Predictions of a model fitted to DFT for real and hypothetical materials

When amorphous Sb14Te86 is calculated with ML-r2SCAN+D3 (remark: a learned potential made the glass), the estimated band gap excluding tail states is 0.85 eV.
When a-(SiO₂)₀.₇₈₈(La₂O₃)₀.₁₃₉(Ta₂O₅)₀.₀₇₃ is calculated with ML-HSE06 (remark: a learned potential made the glass), the estimated gap with tail states is 5.52 eV.
We ran ML-r²SCAN on a-Si₀.₈₃Y₀.₁₇O₁.₄₄₁N₀.₃₁₆ (remark: a learned potential made the glass) and found that its estimated gap with tail states is 3.84 eV.
When a-(SiO₂)₀.₇₀₇(Al₂O₃)₀.₁₉₈(MgO)₀.₀₉₆ is calculated with ML-HSE06 (remark: a learned potential made the glass), the estimated gap with tail states is 5.72 eV.